BiAgBaO3 (P21/m, no. 11), at 300 K by ML-r²SCAN+rVV10 => lattice contribution to thermal conductivity in the isotopically pure limit 1.92 W/mK
MgSe (P4222, no. 93), temperature: 300 by ML-r2SCAN meta-GGA => r2SCAN-BTE orientationally averaged lattice thermal conductivity at 300 K in the isotopically pure limit 10.5 W/mK
ordered Ba3Mo1.5W0.5N6 (Imm2, no. 44), at 300 K by ML-r2SCAN meta-GGA => lattice contribution to thermal conductivity in the isotopically pure limit 2.33 W/mK
Gd4N2SeS2 (C2/m, no. 12), at 300 K by ML-r2SCAN meta-GGA => lattice contribution to thermal conductivity in the isotopically pure limit 5.9 W/mK
TbSc2Si2Se8I (C2/c), at 300 K by ML-r2SCAN meta-GGA => lattice contribution to thermal conductivity in the isotopically pure limit 0.82 W/mK
Y2ZnSe4 (Fd-3m, no. 227) by ML-r2SCAN meta-GGA => r2SCAN-BTE orientationally averaged lattice thermal conductivity at 300 K in the isotopically pure limit 4.4 W/mK
BaHoAgSe3 (Cmcm) by ML-r2SCAN meta-GGA => r2SCAN-BTE orientationally averaged lattice thermal conductivity at 300 K in the isotopically pure limit 1.55 W/mK
V2HfCaO8 (I-4m2, no. 119), at 300 K by ML-r2SCAN meta-GGA => lattice contribution to thermal conductivity in the isotopically pure limit 4.8 W/mK
RaSi6Cl8 (Imm2, no. 44) by ML-r2SCAN meta-GGA => r2SCAN-BTE orientationally averaged lattice thermal conductivity at 300 K in the isotopically pure limit 0.96 W/mK
Mo2Hg2O7 (P-1, no. 2), at 300 K by ML-r2SCAN meta-GGA => lattice contribution to thermal conductivity in the isotopically pure limit 1.93 W/mK
In2PbS4 (Pnma, no. 62) by ML-r2SCAN meta-GGA => r2SCAN-BTE orientationally averaged lattice thermal conductivity at 300 K in the isotopically pure limit 0.82 W/mK
CsNaO (P4/nmm) by ML-r2SCAN meta-GGA => r2SCAN-BTE orientationally averaged lattice thermal conductivity at 300 K in the isotopically pure limit 1.63 W/mK
Y2Ta5Fe3Co4BiSb6 (Pca21), at 300 K by ML-r²SCAN+rVV10 => lattice contribution to thermal conductivity in the isotopically pure limit 8.3 W/mK
WGaCrO6 (P42nm, no. 102), at 300 K by ML-r²SCAN+U => lattice contribution to thermal conductivity in the isotopically pure limit 12.8 W/mK
TiSr3Se3O11 (P21/m, no. 11), at 300 K by ML-r2SCAN meta-GGA => lattice contribution to thermal conductivity in the isotopically pure limit 1.30 W/mK
OsAsS (P21/c, no. 14), at 300 K by ML-r2SCAN meta-GGA => lattice contribution to thermal conductivity in the isotopically pure limit 37 W/mK
TiAlLa3S7 (P63, no. 173), at 300 K by ML-r²SCAN+rVV10 => lattice contribution to thermal conductivity in the isotopically pure limit 1.77 W/mK
InAu31S16 (R-3m, no. 166) by ML-r2SCAN meta-GGA => r2SCAN-BTE orientationally averaged lattice thermal conductivity at 300 K in the isotopically pure limit 0.80 W/mK
Fe3Ta4Hf2O21 (Cm, no. 8), at 300 K by ML-r2SCAN meta-GGA => lattice contribution to thermal conductivity in the isotopically pure limit 3.03 W/mK
CrLiO2 (R-3m, no. 166), at 300 K by ML-r²SCAN+rVV10 => lattice contribution to thermal conductivity in the isotopically pure limit 17.9 W/mK
BiMg2RbKSb (P4mm, no. 99), temperature: 300 by ML-r²SCAN+rVV10 => r2SCAN-BTE orientationally averaged lattice thermal conductivity at 300 K in the isotopically pure limit 2.38 W/mK
CdHfB2O6 (R-3c, no. 167), at 300 K by ML-r2SCAN meta-GGA => lattice contribution to thermal conductivity in the isotopically pure limit 6.6 W/mK
In3TlNaK3S8 (P2/c, no. 13), at 300 K by ML-r2SCAN meta-GGA => lattice contribution to thermal conductivity in the isotopically pure limit 1.08 W/mK
Al5NaTe10S (R-3m, no. 166) by ML-r²SCAN+rVV10 => r2SCAN-BTE orientationally averaged lattice thermal conductivity at 300 K in the isotopically pure limit 1.16 W/mK
ScCoRbCl6 (C2, no. 5), at 300 K by ML-r²SCAN+U+rVV10 => lattice contribution to thermal conductivity in the isotopically pure limit 0.92 W/mK
IrInBa2O6 (P-1, no. 2), temperature: 300 by ML-r²SCAN+rVV10 => r2SCAN-BTE orientationally averaged lattice thermal conductivity at 300 K in the isotopically pure limit 2.84 W/mK
CsEu2Cl5 (P21/c) by ML-r2SCAN meta-GGA => r2SCAN-BTE orientationally averaged lattice thermal conductivity at 300 K in the isotopically pure limit 0.57 W/mK
Sn2MgBeAs4 (I-4, no. 82) by ML-r2SCAN meta-GGA => r2SCAN-BTE orientationally averaged lattice thermal conductivity at 300 K in the isotopically pure limit 16.8 W/mK
CdAlBO4 (I-4), at 300 K by ML-r2SCAN meta-GGA => lattice contribution to thermal conductivity in the isotopically pure limit 11.4 W/mK
ScLaNa2Te4 (P2/m, no. 10) by ML-r²SCAN+rVV10 => r2SCAN-BTE orientationally averaged lattice thermal conductivity at 300 K in the isotopically pure limit 1.78 W/mK
Ge2HfO6 (P42/mnm), temperature: 300 by ML-r2SCAN meta-GGA => r2SCAN-BTE orientationally averaged lattice thermal conductivity at 300 K in the isotopically pure limit 11.7 W/mK
CdRbCsSiSe4 (I222, no. 23) by ML-r²SCAN+rVV10 => r2SCAN-BTE orientationally averaged lattice thermal conductivity at 300 K in the isotopically pure limit 0.80 W/mK